# Estimates from a network trained on simulations (not first-principles results)

1. germanium-silicon-antimony-tellurium glass (11 at.% Ge, 11 at.% Si, 10 at.% Sb and 68 at.% Te): an ML model of a learned potential mass density (ρ) 5.17 g/cc
2. Si18.4Y16.2Al3O56.2N6.2 glass: an ML model of a learned potential mass density (ρ) 3.77 g/cc
3. germanium-silicon-selenium glass (49 at.% Ge, 14 at.% Si and 37 at.% Se): an ML model of a learned potential mass density (ρ) 4.33 g/cc
4. amorphous Si83Ta11Ti6 oxynitride with 33% N: an ML model of a learned potential mass density (ρ) 3.25 g/cc
5. Si13.9Al13.5Mg12.3O60.3 glass: an ML model of a learned potential mass density (ρ) 2.65 g/cc
6. Sb3Te3Se4 glass: an ML model of a learned potential mass density (ρ) 5.51 g/cc
7. germanium-silicon-tellurium-sulfur glass (15 at.% Ge, 35 at.% Si, 22 at.% Te and 28 at.% S): an ML model of a learned potential mass density (ρ) 3.24 g/cc
8. Si24La5.8Ti4.5O65.7 glass: an ML model of a learned potential mass density (ρ) 3.04 g/cc
9. amorphous Te64La30Sr6 oxide: an ML model of a learned potential mass density (ρ) 5.00 g/cc
10. amorphous S76Y24 oxynitride with 19% N: an ML model of a learned potential mass density (ρ) 3.53 g/cc
11. germanium-silicon-selenium glass (12 at.% Ge, 22 at.% Si and 66 at.% Se): an ML model of a learned potential mass density (ρ) 3.33 g/cc
12. amorphous Si62Ti38 oxynitride with 13% N: an ML model of a learned potential mass density (ρ) 2.87 g/cc
13. Ta16.5Si13.6Sr4.4Sc2.2O38N25.3 glass: an ML model of a learned potential mass density (ρ) 5.66 g/cc
14. amorphous Si67La21Al12 oxide: an ML model of a learned potential mass density (ρ) 3.18 g/cc
15. gallium-silicon-selenium glass (6 at.% Ga, 9 at.% Si and 85 at.% Se): an ML model of a learned potential mass density (ρ) 3.90 g/cc
16. gallium-silicon-selenium-sulfur glass (6 at.% Ga, 14 at.% Si, 58 at.% Se and 22 at.% S): an ML model of a learned potential mass density (ρ) 3.28 g/cc